amorphous Hf76Si10Ta7Ti7 oxide | ML-DFT (r2SCAN) (remark: a learned potential made the glass) | low-frequency dielectric constant 17.4
melt-quenched amorphous Zr₀.₉Hf₀.₁O₁.₅₃N₀.₃₁₃ | ML-DFT (r2SCAN) (remark: a learned potential made the glass) | low-frequency dielectric constant 26.0
amorphous Si90B10 oxynitride with 74% N | ML-DFT (r2SCAN) (remark: a learned potential made the glass) | low-frequency dielectric constant 7.19
melt-quenched amorphous 49.2Al₂O₃·48.5HfO₂·2.3La₂O₃ | ML-DFT (r2SCAN) (remark: a learned potential made the glass) | low-frequency dielectric constant 12.6
amorphous Ta57Y26La17 oxide | ML-DFT (r2SCAN) (remark: a learned potential made the glass) | low-frequency dielectric constant 19.8
melt-quenched amorphous 52.7B₂O₃·47.3SiO₂ | ML-DFT (r2SCAN) (remark: a learned potential made the glass) | low-frequency dielectric constant 3.64
amorphous In34S47Se19 | ML-DFT (r2SCAN) (remark: a learned potential made the glass) | low-frequency dielectric constant 16.1
melt-quenched amorphous MgO | ML-DFT (r2SCAN) (remark: a learned potential made the glass) | low-frequency dielectric constant 9.7
melt-quenched amorphous 94.4SiO₂·2.6P₂O₅·3.1ZrO₂ | ML-DFT (r2SCAN) (remark: a learned potential made the glass) | low-frequency dielectric constant 3.97
melt-quenched amorphous Ge₁₄Si₂₆Te₁₇Se₄₃ | ML-DFT (r2SCAN) (remark: a learned potential made the glass) | low-frequency dielectric constant 9.1
melt-quenched amorphous 34.6La₂O₃·46.2MgO·19.2B₂O₃ | ML-DFT (r2SCAN) (remark: a learned potential made the glass) | low-frequency dielectric constant 17.1
melt-quenched amorphous Bi₂₉Ge₁₅As₂₅Se₃₁ | ML-DFT (r2SCAN) (remark: a learned potential made the glass) | low-frequency dielectric constant 22.9